Surrogate-model predictions for real and hypothetical materials:

V3Fe6Tc3GeP3 [P-6m2]
functional: ML-DFT-r2SCAN
Young's modulus: 249 GPa

W2Fe3O9 [P31m, No. 157]
functional: ML-DFT-r2SCAN
cohesive energy: 5.84 eV/atom

ScTe [Fm-3m]
functional: ML-r²SCAN+rVV10
longitudinal sound speed: 4.42 km/s

CaCd2As2(0001) (P-3m1) covered by Na2HgO2(110) (I4/mmm), coincidence cell 2
functional: ML-r²SCAN+rVV10
shortest distance across: 2.27 Å

Co15TaSi2Ge2 [C2/m, No. 12]
functional: ML-DFT-r2SCAN
states at the Fermi level: 0.644 per eV per atom

MoAl2O6 [Pnnm, No. 58]
functional: ML-DFT-r2SCAN
Poisson ratio: 0.254

ZrNbSi2P2Pt5 [P2/m, No. 10]
functional: ML-DFT-r2SCAN
lowest plasmon: 19.8 eV

ZnHfSc2N [P4/mmm, No. 123]
functional: ML-DFT-r2SCAN
lowest plasmon: 6.7 eV

Pd(111) bonded to B-terminated MgB2(0001)
functional: ML-r²SCAN+rVV10
spacing: 1.85 Å

Ni3Ba4O9 [P321, No. 150]
functional: ML-r²SCAN+U shifted to the HSE06 gap
Abbe number: 9.6

ZnAuRuSi [F-43m, No. 216]
functional: ML-DFT-r2SCAN
absorption of a small sphere in water (400 to 700 nm): 17.8 μm²/μm³

TaAu4Mg2 [C2/m, No. 12]
functional: ML-DFT-r2SCAN
interband ε2 (0.5 eV): 61

Pt4Rh3Co2 [C2/m, No. 12]
functional: ML-DFT-r2SCAN
magnetisation: 0.736 T

ZrGa2Pt8 [C2/m, No. 12]
functional: ML-DFT-r2SCAN
states at the Fermi level: 0.544 per eV per atom

GaSr3N3 [P63/m, No. 176], La_Sr center
functional: ML-DFT-HSE06
remark: further charges may be stable
transition level below conduction band (+1/0): 0.01 eV

V2Si4O13(110) [P1, No. 1]
functional: ML-DFT-r2SCAN
filled surface states above valence top: 0.518 eV

MnSb5 [Cmmm, No. 65]
functional: ML-DFT-r2SCAN
log moment slope with log volume: 0.68

KPO3 [P21/c], F on O's site, in the growth that favours it most
functional: ML-r²SCAN with HSE06 band edges
remark: further charges may be stable
formation energy with Fermi level at valence band top (charge -1): 5.85 eV

Ca3Ti2O7(100) (Cmc21)/BaMg2Bi2(0001) (P-3m1) stack
functional: ML-r²SCAN+rVV10 with HSE06 band edges
conduction offset (film less substrate): -0.49 eV

Ga2Ag2Ca [P4/nmm, No. 129]
functional: ML-DFT-r2SCAN
reflectance (450 nm): 67.2 %

Sr3BCPCl2 [Pnma, No. 62], calculated at 300 K
functional: ML-DFT-r2SCAN
lattice thermal conductivity: 1.74 W/(m K)

PdGa4Si [P4/mmm, No. 123]
functional: ML-DFT-r2SCAN
reflectance (550 nm): 67.9 %

Sr12Ni21B8Pt7 [R-3m, No. 166]
functional: ML-DFT-r2SCAN
interband ε2 (2 eV): 14.8

UY2O6 [P-31m, No. 162], calculated at 300 K
functional: ML-r²SCAN+U
lattice thermal diffusivity: 3.34 mm²/s